Estimates for ideal, clean interfaces

We ran surrogate r²SCAN+rVV10 on the LaS(100)/WSi2(101) interface and found that its work of interfacial separation is 2 J/m^2.
When Fm-3m Ag(100) on P63/mmc VP(10-10) is calculated with surrogate r²SCAN+rVV10, the work of interfacial separation is 1.8 J/m^2.
When the AgAlTe2(101)/BAs(110) interface is calculated with surrogate r²SCAN+rVV10, the work of interfacial separation is 0.6 J/m^2.
We ran surrogate r²SCAN+rVV10 on the PtTe2(0001)/MoGe2(001) interface and found that its work of interfacial separation is 1.5 J/m^2.
We ran surrogate r²SCAN+rVV10 on the CuAu3(100)/ZnCr2O4(100) interface (remark: this method failed a lab check: work of separation) and found that its work of interfacial separation is 2 J/m^2.
We ran surrogate r²SCAN+rVV10 on the TiAl(101)/NdZn(111) interface and found that its work of interfacial separation is 2.6 J/m^2.
We ran surrogate r²SCAN+rVV10 on Pm-3m LuPd(110) on Cmcm ZrSi(010) and found that its work of interfacial separation is 2.6 J/m^2.
We ran surrogate r²SCAN+rVV10 on the CsCl(110)/Bi2MgO6(110) interface and found that its work of interfacial separation is 0.6 J/m^2.
When the WTe2(001)/BaCeO3(001) interface is calculated with surrogate r²SCAN+rVV10 (remark: this method failed a lab check: work of separation), the work of interfacial separation is 0.5 J/m^2.
We ran surrogate r²SCAN+rVV10 on the La10Si8O3(10-10)/BaPd(010) interface and found that its work of interfacial separation is 1.1 J/m^2.
When the CuAlTe2(001)/PbZrO3(001) interface is calculated with surrogate r²SCAN+rVV10, the work of interfacial separation is 0.5 J/m^2.
We ran surrogate r²SCAN+rVV10 on the RuAl(110)–LaAlO3(11−20) interface (remark: this method failed a lab check: a work of adhesion's change between two substrates) and found that its work of separation (WoS) is 1.7 J/m^2.
When P6/mmm ThIr5(11-21) on C2/m Nb2Se(100) is calculated with surrogate r²SCAN+rVV10, the work of interfacial separation is 3.3 J/m^2.
We ran surrogate r²SCAN+rVV10 on I4/mmm ZrH2(101) on R-3m CaCN2(01-12) (remark: this method failed a lab check: work of separation) and found that its work of interfacial separation is 1 J/m^2.
When P4/mmm CuAu(110) on Fm-3m VH2(110) is calculated with surrogate r²SCAN+rVV10, the work of interfacial separation is 2.4 J/m^2.
When the MgAl2O4(100)/NaCl(110) interface is calculated with surrogate r²SCAN+rVV10, the work of interfacial separation is 0.9 J/m^2.
When the Ta3Al2C(110)/Co2MnGe(110) interface is calculated with surrogate r²SCAN+rVV10, the work of interfacial separation is 4.1 J/m^2.
We ran surrogate r²SCAN+rVV10 on the Co2B(101)/tetragonal YSi2(101) interface and found that its work of interfacial separation is 4.1 J/m^2.
We ran surrogate r²SCAN+rVV10 on the Ti2AlN(0001)/ThP(100) interface and found that its work of interfacial separation is 2.9 J/m^2.
We ran surrogate r²SCAN+rVV10 on Pm-3m VTc(100) on Pm-3m PrCd(100) and found that its work of interfacial separation is 3.5 J/m^2.
We ran surrogate r²SCAN+rVV10 on the HfIr3(110)/AlF3(10-14) interface (remark: this method failed a lab check: work of separation) and found that its work of interfacial separation is 1.1 J/m^2.
When P63/mmc Ru2B3(10-10) on I-42d CuInSe2(101) is calculated with surrogate r²SCAN+rVV10 (remark: this method failed a lab check: work of separation), the work of interfacial separation is 1.7 J/m^2.
We ran surrogate r²SCAN+rVV10 on the ZrRu(100)/Co2Si(100) interface and found that its work of interfacial separation is 5.4 J/m^2.
When the TiRe(111)/WS2(0001) interface is calculated with surrogate r²SCAN+rVV10 (remark: this method failed a lab check: work of separation), the work of interfacial separation is 1.5 J/m^2.